Machine-learning estimates for known or invented materials (not first-principles results):

According to ML-r2SCAN+rVV10 with HSE06 band edges, the TlI(111)/CaF2(111) heterointerface has a hole barrier from TlI into CaF2 of 4.19 eV.